Q: What does ML-r²SCAN give for tetragonal Ag₃TlAcO₅ (space group #139)?
A: The ν is 0.386.

Q: What does ML-r²SCAN give for orthorhombic Zn₃HfSc (space group #63)?
A: The root mean square (RMS) electron velocity on the Fermi surface is 3.80 ×10⁵ m/s.

Q: What does ML-r²SCAN give for monoclinic CdMg₅Se₆ (space group #12) (300 K)?
A: The lattice thermal diffusivity is 1.57 mm²/s.

Q: What does ML-r²SCAN give for monoclinic SnGaPt₂ (space group #11)?
A: The ε″ (interband, 5 eV) is 8.5.

Task: estimate the ML-r²SCAN result for cubic AuRhCoMn (space group #216).
Answer: largest sphere-integrated spin magnetic moment 3.81 μB

Task: estimate the ML-r²SCAN result for trigonal ordered Hf₀.₈₇₅Zr₀.₁₂₅MnAsC (space group #164).
Answer: ε″ (interband, 1.5 eV) 22.9

Q: What does ML-r²SCAN give for monoclinic GaCoLa₂ (space group #11)?
A: The localised surface plasmon Q factor (−ε1/ε2) for 633 nm light is 0.10.

Task: estimate the ML-r²SCAN result for BaHfSn3 (space group Cmcm).
Answer: volumetric mass density 7.50 g cm⁻³